Surrogate-model predictions

Formula	Functional	Remark	Work of separation [J/m²]
BaZnOS(110) (Cmcm)/CrSBr(001) (Pmmn) stack	ML-r2SCAN+rVV10	-	0.35
NaBiO₃(0001) (R-3)/BaTiO₃(100) (Amm2) stack	ML-r2SCAN+rVV10	-	0.91
Ni₂B(101) (I4/mcm)/ZnGeN₂(100) (Pna2₁) stack	ML-r2SCAN+rVV10	this method failed a lab check: work of separation	2.69
CoSi(110) (P2₁3)/ZnRh₂O₄(110) (Fd-3m) stack	ML-r2SCAN+rVV10	this method failed a lab check: work of separation	3.15
Ag(110) (Fm-3m)/NdSe₂(100) (P2₁/c) stack	ML-r2SCAN+rVV10	this method failed a lab check: work of separation	1.04
Os(0001) (P6₃/mmc)/GdSb(100) (Fm-3m) stack	ML-r2SCAN+rVV10	-	2.97
Hf₅Te₄(100) (I4/m)/Au(111) (Fm-3m) stack	ML-r2SCAN+rVV10	-	1.51
I4/mcm CuAl2(110) on P6/mmm YSi2(10-10)	ML-r2SCAN+rVV10	-	1.89